Estimates only: a machine-learned model predicted what each named method would give, and no value below is a calculation or measurement. Some random noise has been added.

Turning to the chromium interstitial adjacent to the aluminum interstitial (Cr<sub>i</sub>–Al<sub>i</sub>) in diamond cubic silicon, the ML-estimated HSE binding energy (positive means attraction) for neutral defects amounts to about 0.9 eV.
For a Pt–Br defect pair (Pt_{Ge}–Br_{Si}) in zinc-blende Si0.5Ge0.5 (an ordered alloy), the binding energy (positive if they attract) (between neutral defects) expected from ML-estimated HSE is 1.85 eV.
In the ML-estimated HSE description of a pair made of a substitutional vanadium impurity and a molybdenum interstitial in diamond cubic elemental silicon (Fd$\bar{3}$m, no. 227), the association energy (> 0 is attractive) for neutral defects is 2.0 eV.
Note that the ML-estimated HSE Eb (neutral pair from neutral constituents, positive if bound) for a pair made of Hf at an interstitial site and Ru at an interstitial site in zinc-blende Si₀.₅Ge₀.₅ (modeled as an ordered alloy) is 1.05 eV.
ML-estimated HSE puts the pairing energy (neutral pair from neutral constituents, positive if bound) for Cr on Ge's site next to interstitial Cu in diamond-cubic Ge (Fd-3m) at 2.1 eV.
ML-estimated HSE binding energy of the added interstitial for an interstitial zirconium atom held at a cluster of two Ga substituted next to a vacancy in germanium (remark: all defects neutral): about 2.5 eV.
Here the complex binding energy (positive means attraction) for neutral pair from neutral constituents for the Br_Ge-Ru_Si associate in zinc-blende Si₀.₅Ge₀.₅ (ordered alloy structure) is given by ML-estimated HSE as 2.1 eV.
Going by ML-estimated HSE, the neutral-interstitial binding energy for one iron atom in an interstitial position attached to the S3V cluster in germanium (Ge) should be about 2.4 eV.
Estimated stepwise interstitial binding energy for the dopant-decorated vacancy As4V in diamond cubic Si (Fd-3m) with the B_i defect attached (remark: all defects neutral) (ML-estimated HSE): 3.4 eV.
Density functional theory with ML-estimated HSE puts the binding energy E$_b$ (positive means attraction) for neutral defects for the Cl-Nb pair (Cl$_\text{Ge}$–Nb$_\text{Ge}$) in α-Ge at about 1.75 eV.
Note that the ML-estimated HSE binding energy (positive if they attract) (between neutral defects) for Bi on Si's site next to Ge on Si's site in diamond cubic Si (Fd-3m) is 0.21 eV.
The short answer is that the ML-estimated HSE binding energy (positive if they attract) (between neutral defects) for interstitial tantalum paired with niobium on the germanium site in zinc blende Si0.5Ge0.5 (ordered mixed crystal) is about 1.6 eV.
